Within ML-HSE06, a (100) slab of Cs2TiF6 (caesium hexafluorotitanate) (No. 225) (from the bulk band edges) is found to have an ionization energy of 9.15 eV.
HgAlSbTe (0001) (No. 160) (from the bulk band edges) was studied in ML-HSE06, where its ionization energy equals 5.04 eV.
Within ML-r²SCAN, Sr3Nb2O8 (010) (No. 15) (from the bulk band edges) is found to have an ionization energy of 5.00 eV.
CoGeS (010) (No. 61) (from the bulk band edges) was studied in ML-HSE06, where its ionization energy equals 5.60 eV.
Within ML-HSE06, a (0001) slab of Si3N4 (silicon nitride) (No. 176) (from the bulk band edges) is found to have an ionization energy of 6.47 eV.
TlLuSe2 (10-14) (No. 166) (from the bulk band edges) was studied in ML-r²SCAN+rVV10, where its ionization energy equals 4.13 eV.
Within ML-HSE06, the (010) surface of Zn2MoO5 (Pna21) (from the bulk band edges) is found to have an ionization energy of 8.21 eV.
Cu2NiF8 (11-1) (No. 5) (from the bulk band edges) was studied in ML-HSE06, where its ionization energy equals 10.56 eV.
Within ML-r²SCAN, Sr2Ca3Cd2As2P5 (001) (No. 2) (from the bulk band edges) is found to have an ionization energy of 3.09 eV.
Within ML-HSE06, InSc2N3 (110) (No. 36) (from the bulk band edges) is found to have an ionization energy of 5.18 eV.
Within ML-HSE06, AsInSnS3 (20-1) (No. 11) (from the bulk band edges) is found to have an ionization energy of 5.03 eV.
TiVRhGa (100) (No. 216) (from the bulk band edges) was studied in ML-HSE06, where its ionization energy equals 3.85 eV.
Within ML-HSE06, Ba2ZnTeO6 (111) (No. 225) (from the bulk band edges) is found to have an ionization energy of 5.70 eV.
RaP8 (1-11) (No. 2) (from the bulk band edges) was studied in ML-r²SCAN, where its ionization energy equals 4.61 eV.
The (100) surface of K(CF6)2 (P-1) (from the bulk band edges) was studied in ML-HSE06, where its ionization energy equals 10.92 eV.
ScAsO3 (01-18) (No. 167) (from the bulk band edges) was studied in ML-HSE06, where its ionization energy equals 6.54 eV.
Within ML-r²SCAN, Ti2Be6SiN8 (051) (No. 44) (from the bulk band edges) is found to have an ionization energy of 5.39 eV.
Within ML-HSE06, NaCu3O2 (11-23) (No. 166) (from the bulk band edges) is found to have an ionization energy of 4.97 eV.
Fr2Ge2TeAsP2 (001) (No. 52) (from the bulk band edges) was studied in ML-HSE06, where its ionization energy equals 3.73 eV.
Within ML-r²SCAN+U, a (001) slab of LiMnPO4 (LMP) (No. 63) (from the bulk band edges) is found to have an ionization energy of 5.54 eV.
Within ML-HSE06, CaGe2O5 (1-21) (No. 2) (from the bulk band edges) is found to have an ionization energy of 8.10 eV.
The (001) surface of GaLiSb2S4 (I-42m) (from the bulk band edges) was studied in ML-HSE06, where its ionization energy equals 5.26 eV.
Within ML-r²SCAN+U, the (0001) surface of ZnInAlF6 (P312) (from the bulk band edges) is found to have an ionization energy of 6.21 eV.
BaBi6O4(PO4)4 (001) (No. 2) (from the bulk band edges) was studied in ML-r²SCAN, where its ionization energy equals 6.07 eV.